Estimated by a model fitted to DFT

Formula	Theory	Work of interfacial separation [J/m²]
LuS(100) with a TiC(100) overlayer	surrogate r2SCAN+rVV10	1.63